# ML estimates for known or invented materials (not simulated directly)

With ML-r2SCAN meta-GGA, we obtain for the TbLu(0001) surface in P-6m2 a *CO adsorption energy ΔE from r2SCAN of -3.3 eV.
Calculations on the Ba3Mg2Zn(110) surface in P4/mmm with an ML model of the study of adsorption in HSE06 (starting from r2SCAN's structures) yield a H adsorption energy (HSE06) of -0.5 eV.
With ML-RPBE, we obtain for the SnN3O6(001) surface in Cmmm a DFT-RPBE NH3 adsorption energy of -0.7 eV.
With an ML model of the study of adsorption in HSE06+D4 (starting from r2SCAN's structures), we obtain for the NaC4(111) surface in Fmmm an adsorption energy of sulfur from HSE06 with the D4 dispersion correction of -1.1 eV.
Calculations on the ordered Hf0.5Zr2.5Zn2(110) surface in P4mm with an ML model of the study of adsorption in HSE06 (starting from r2SCAN's structures) yield an E_ads of NH3 (HSE06) of -1.3 eV.
Calculations on the (20-21) surface of La2Ge in P-62m with ML-RPBE yield a RPBE-calculated carbon adsorption energy ΔE_C* of 1.4 eV.
Calculations on the Ac2Ni12As7(11-20) surface in P-6 with ML-r2SCAN meta-GGA yield a *NH3 adsorption energy ΔE from r2SCAN of -1.1 eV.
Calculations on the Ni13Sn3(101) surface in P4/mmm with ML-r2SCAN meta-GGA yield a meta-GGA (r2SCAN) adsorption energy for *H of -0.8 eV.
Calculations on the FeAl5(101) surface in I4/mcm with an ML model of the study of adsorption in HSE06 (starting from r2SCAN's structures) yield an E_ads of CO (HSE06) of -1.6 eV.
With ML-RPBE, we obtain for the (101) surface of Er2Mg9Ga3 in C2/c a RPBE-calculated hydrogen adsorption energy ΔE_H* of -0.6 eV.
Calculations on the Pd12Sn3As(110) surface in P4/mmm with an ML model of the study of adsorption in HSE06 (starting from r2SCAN's structures) yield a H adsorption energy (HSE06) of -0.6 eV.
Calculations on the CuIr(100) surface in I41/amd with ML-r2SCAN meta-GGA yield a meta-GGA (r2SCAN) adsorption energy for *H of -0.6 eV.